It is well established that the ML-estimated fundamental band gap of Os₀.₉C₀.₁S₂ is 1.14 eV.
Slide 4: NaC₄O₃N₂H₄Cl at a glance
ML-estimated band gap: 2.20 electron volts
It is known that InP₀.₈Sb₀.₂ has an ML-estimated band-gap energy of 0.92 eV.
AlNiS₄Zn₂ / ML-estimated Debye temperature / 267 kelvin
Q: What is the ML-estimated energy of formation of EuRuS₃?
A: -1.34 eV per atom.
The ML-estimated thermal conductivity exhibited by AlAsBeS is 27.0 W/(m K).
KS2 has an ML-estimated melting point T_m of approximately 523 K.
Specification: ML-estimated melting temperature of Ir₃Mg, 1917 K
Ag0.6Te0.4 datasheet
ML-estimated fundamental band gap (typ.): 0.05 eV
The accepted ML-estimated static dielectric constant of Ba₅Nb₂O₁₅V₂ is 10.
Input parameters for LiK2.98Na0.02Rh2O6: ML-estimated average atomic volume = 16.39 Å³ per atom
So the ML-estimated electron affinity of HgN₄Se₄Ti₄Zn (space group #82) is 5.51 eV.